Compound & Method & Remark & Material density [g/cc] \\
\hline
Ge$_{20}$Si$_{28}$Te$_{52}$ glass & ML-r2SCAN+rVV10 & a learned potential made the glass & 4.6 \\